Surrogate-model predictions

When Heusler Co₂FeGa(111)/orthorhombic IrSi(011) is calculated with estimated r2SCAN+rVV10, the separation work is 4.07 J m-2.
We ran estimated r2SCAN+rVV10 on Td-WTe₂(001)/α-ThSiO₄(100) (remark: this method failed a lab check: work of separation) and found that its separation work is 0.38 J m-2.
When D0a TaNi₃(001)/rhombohedral CdCN₂(112̄0) is calculated with estimated r2SCAN+rVV10 (remark: this method failed a lab check: work of separation), the separation work is 1.48 J m-2.
We ran estimated r2SCAN+rVV10 on tetragonal Ta₂Ni(110)/fcc Au(110) and found that its separation work is 4.34 J m-2.
We ran estimated r2SCAN+rVV10 on orthorhombic PtGe₂(110)/rhombohedral Bi₄Se₃(0001) and found that its separation work is 0.5 J m-2.
When tetragonal Zr₅Te₄(110)/rock-salt LiF(100) is calculated with estimated r2SCAN+rVV10 (remark: this method failed a lab check: work of separation), the separation work is 0.35 J m-2.
We ran estimated r2SCAN+rVV10 on Pnma CaTiO3(100) on P42/nmc Zn3P2(001) and found that its separation work is 0.75 J m-2.
We ran estimated r2SCAN+rVV10 on D03 LaMg₃(110)/TaN(112̄0) (P6̄m2) and found that its separation work is 3.09 J m-2.